Estimated by a model fitted to DFT

At the ML-estimated HSE06 level, the complex formed by iron at an interstitial site and hydrogen at an interstitial site in diamond cubic silicon shows an E$_{b}$ for Fe$_{\mathrm{i}}^{•}$ + H$_{\mathrm{i}}$′ ⇌ (Fe$_{\mathrm{i}}$–H$_{\mathrm{i}}$)$^{×}$ (energy cost of separating the pair) of 1.53 eV.

At the ML-estimated HSE06 level, In on Ti's site next to Se on O's site in anatase TiO2 (space group I41/amd) shows an E$_{b}$ for Fermi level at the conduction band minimum (energy cost of separating the pair) of 0.15 eV.